Output of a DFT surrogate for possibly hypothetical materials.

With ML-HSE06 with spin–orbit coupling, we obtain for In0.3125Al0.6875N/In0.0625Al0.375Ga0.5625N on In0.125Ga0.875N(0001) (remark: this method failed a lab check) an electron barrier from the first layer into the second of 0.36 eV. Calculations on the CdS₀.₃₇₅Se₀.₅₆₂₅Te₀.₀₆₂₅/GaAs₀.₆₂₅Sb₀.₃₇₅ heterojunction grown on ZnTe(001) with ML-HSE06 with spin–orbit coupling (remark: this method failed a lab check) yield an electron barrier from the first layer into the second of 0.14 eV. Calculations on the In₀.₁₂₅Al₀.₈₇₅As/Al₀.₈₇₅Ga₀.₁₂₅As₀.₈₁₂₅P₀.₁₈₇₅ heterojunction grown on InP(001) with ML-HSE06 with spin–orbit coupling (remark: this method failed a lab check) yield an electron barrier from the first layer into the second of -0.15 eV. Calculations on MgS0.375Te0.625/In0.6875Ga0.3125As0.75Sb0.25 on AlSb(001) with ML-HSE06 with spin–orbit coupling (remark: this method failed a lab check) yield an electron barrier from the first layer into the second of -1.51 eV. With ML-HSE06 with spin–orbit coupling, we obtain for the In₀.₃₁₂₅Al₀.₆₈₇₅Sb/In₀.₇₅Al₀.₂₅Sb heterojunction grown on GaSb(001) (remark: this method failed a lab check) an electron barrier from the first layer into the second of -0.33 eV. With ML-HSE06 with spin–orbit coupling, we obtain for the InAs₀.₃₇₅P₀.₆₂₅/GaAs heterojunction grown on InAs(001) (remark: this method failed a lab check) an electron barrier from the first layer into the second of -0.07 eV. With ML-HSE06 with spin–orbit coupling, we obtain for the Hg₀.₁₈₇₅Zn₀.₈₁₂₅S₀.₁₂₅Te₀.₈₇₅/AlAs₀.₅₆₂₅P₀.₄₃₇₅ heterojunction grown on InP(110) (remark: this method failed a lab check) an electron barrier from the first layer into the second of -0.27 eV. Calculations on the Al₀.₆₂₅Ga₀.₃₇₅As₀.₃₁₂₅P₀.₆₈₇₅/GaAs heterojunction grown on GaAs(001) with ML-HSE06 with spin–orbit coupling (remark: this method failed a lab check) yield an electron barrier from the first layer into the second of 0.03 eV.